Estimated by a model fitted to DFT

compound & functional & remark & work of separation [J/m²] \\
\hline
YAg(111) on a PdSi(101) substrate & ML-estimated r2SCAN+rVV10 & - & 2.46 \\
P63/mmc Mo2GaC(10-10) on P4/mbm Mo3B2(100) & ML-estimated r2SCAN+rVV10 & - & 3.29 \\
Nb$_5$Te$_4$(100) on a SrMnO$_3$(110) substrate & ML-estimated r2SCAN+rVV10 & this method failed a lab check: work of separation & 1.22 \\
R-3m Bi3Se4(0001) on F-43m SiC(110) & ML-estimated r2SCAN+rVV10 & this method failed a lab check: work of separation & 1.41 \\
P6/mmm MgB2(10-10) on Pm-3m ErMg(111) & ML-estimated r2SCAN+rVV10 & - & 3.76 \\
ZrMo$_2$(110) on a CaTiO$_3$(100) substrate & ML-estimated r2SCAN+rVV10 & this method failed a lab check: work of separation & 2.86 \\
V(110) on a TiAl(101) substrate & ML-estimated r2SCAN+rVV10 & - & 4.48 \\
MnPd(001) on a CoSi$_2$(110) substrate & ML-estimated r2SCAN+rVV10 & - & 3.51 \\
Zr$_5$Te$_4$(100) on a Ca$_3$PN(110) substrate & ML-estimated r2SCAN+rVV10 & this method failed a lab check: work of separation & 0.42 \\
CuAu(110) on a Co$_2$MnSi(111) substrate & ML-estimated r2SCAN+rVV10 & - & 3.31 \\
Be(0001) bonded to Ta-ended tungsten carbide-structured TaN(10$\bar{1}$2) & ML-estimated r2SCAN+rVV10 & this method has passed no lab check, and failed one on pairs that react & 3.4 \\
Ru$_2$Si(100) on a Rh(100) substrate & ML-estimated r2SCAN+rVV10 & - & 4.73 \\
NiSb$_2$(110) on an AlInP$_2$(100) [zincblende (110)] substrate & ML-estimated r2SCAN+rVV10 & this method failed a lab check: work of separation & 1.25 \\
Nb$_5$Si$_3$(101) on a Ba$_2$MgWO$_6$(111) substrate & ML-estimated r2SCAN+rVV10 & this method failed a lab check: work of separation & 2.17 \\
Pt$_3$Te$_4$(0001) on a NiSb(10$\bar{1}$0) substrate & ML-estimated r2SCAN+rVV10 & - & 0.55 \\
P-62m Pd2Si(10-10) on Im-3m Li(110) & ML-estimated r2SCAN+rVV10 & - & 2.35 \\
hexagonal Co(0001) on a Ni$_2$B(101) substrate & ML-estimated r2SCAN+rVV10 & - & 4.19 \\
ZnSnAs$_2$(110) on a Mg$_2$Sn(110) substrate & ML-estimated r2SCAN+rVV10 & - & 1.09 \\
Ta$_2$C(10$\bar{1}$0) on a LaPb$_3$(110) substrate & ML-estimated r2SCAN+rVV10 & - & 2.92 \\
Ba$_4$As$_2$O(001) on a Bi$_2$GeTe$_4$(0001) substrate & ML-estimated r2SCAN+rVV10 & - & 0.53 \\
Re(0001) on a Pt$_5$Se$_4$(001) substrate & ML-estimated r2SCAN+rVV10 & - & 2.29 \\
Pd$_4$S(100) on a Pt(110) substrate & ML-estimated r2SCAN+rVV10 & - & 3.57 \\
RuAs$_2$(101) on a tetragonal GeO$_2$(100) substrate & ML-estimated r2SCAN+rVV10 & - & 0.79 \\
Au(111) bonded to Ta$_3$N$_5$(110) & ML-estimated r2SCAN+rVV10 & this method failed its lab check & 0.97 \\
R-3m BaNiF6(11-20) on Fddd RuGa2(010) & ML-estimated r2SCAN+rVV10 & - & 2.35 \\
LaZn(110) on a TmTl(111) substrate & ML-estimated r2SCAN+rVV10 & - & 1.86 \\
PrHg(111) on a TaIr$_3$(100) substrate & ML-estimated r2SCAN+rVV10 & - & 3.76 \\
bcc W(110) on a Nb$_3$Se$_4$(10$\bar{1}$0) substrate & ML-estimated r2SCAN+rVV10 & - & 2.14 \\
tetragonal YSi$_2$(001) on a Cu$_3$Au(100) substrate & ML-estimated r2SCAN+rVV10 & - & 3.17 \\
Sm(0001) on a Pd$_2$Si(0001) substrate & ML-estimated r2SCAN+rVV10 & - & 3.42 \\
SrNbO$_3$(010) on a Bi$_2$MoO$_6$(100) substrate & ML-estimated r2SCAN+rVV10 & this method failed a lab check: work of separation & 1.73 \\
Ba$_3$SnO(100) on a Ho(10$\bar{1}$0) substrate & ML-estimated r2SCAN+rVV10 & - & 1.47 \\